Estimated by a model fitted to DFT

When the Ir<sub>2</sub>P (100)/Tm (10-10) interface is calculated with ML-r²SCAN+rVV10, the work of separation is 5.17 J/m^2.
When the Li<sub>3</sub>Sb (100)/InSb (100) interface is calculated with ML-r²SCAN+rVV10, the work of separation is 1.49 J/m^2.
We ran ML-r²SCAN+rVV10 on P-62m Pt2Ge(11-21) on Fdd2 PtF4(100) (remark: this method failed a lab check: work of separation) and found that its work of separation is 1.36 J/m^2.
When the LuRh<sub>2</sub> (100)/Mo (100) interface is calculated with ML-r²SCAN+rVV10, the work of separation is 4.82 J/m^2.
We ran ML-r²SCAN+rVV10 on the ZrRu (110)/BeAl<sub>2</sub>O<sub>4</sub> (010) interface (remark: this method failed a lab check: work of separation) and found that its work of separation is 1.97 J/m^2.
When the MoP (10-11)/Na<sub>3</sub>OCl (110) interface is calculated with ML-r²SCAN+rVV10 (remark: this method failed a lab check: work of separation), the work of separation is 1.18 J/m^2.
When the FeCo (110)/GaP (110) interface is calculated with ML-r²SCAN+rVV10 (remark: this method failed a lab check: work of separation), the work of separation is 2.56 J/m^2.
When the Mo<sub>3</sub>B<sub>2</sub> (201)/TiS<sub>3</sub> (001) interface is calculated with ML-r²SCAN+rVV10 (remark: this method failed a lab check: work of separation), the work of separation is 1.94 J/m^2.
We ran ML-r²SCAN+rVV10 on the ScTe (10-10)/TlBiS<sub>2</sub> (0001) interface (remark: this method failed a lab check: work of separation) and found that its work of separation is 0.41 J/m^2.
When the hexagonal ZnS (0001)B/Mg<sub>2</sub>Ge (111) interface is calculated with ML-r²SCAN+rVV10, the work of separation is 0.64 J/m^2.
We ran ML-r²SCAN+rVV10 on the LuS (100)/WO<sub>3</sub> (001) interface (remark: this method failed a lab check: work of separation) and found that its work of separation is 1.97 J/m^2.
When the SrO (100)/LaSF (001) interface is calculated with ML-r²SCAN+rVV10, the work of separation is 0.43 J/m^2.
We ran ML-r²SCAN+rVV10 on the FeAl<sub>3</sub>Si<sub>2</sub> (110)/TaN (11-20) [P-62m] interface and found that its work of separation is 2.19 J/m^2.
When the YbHg (110)/Ba<sub>2</sub>PCl (01-12) interface is calculated with ML-r²SCAN+rVV10 (remark: this method failed a lab check: work of separation), the work of separation is 0.9 J/m^2.
When the YPt<sub>3</sub> (111)/Ni<sub>3</sub>Se<sub>2</sub> (10-11) interface is calculated with ML-r²SCAN+rVV10, the work of separation is 1.93 J/m^2.
When the Ti<sub>2</sub>GaN (0001)/BeTe (111)A interface is calculated with ML-r²SCAN+rVV10 (remark: this method failed a lab check: work of separation), the work of separation is 2.53 J/m^2.